Task: estimate the ML-r2SCAN+rVV10 with HSE06 band edges result for a Pb(111) contact to ML Bi2Te3 (remark: this method failed a lab check).
Answer: φBn -0.76 eV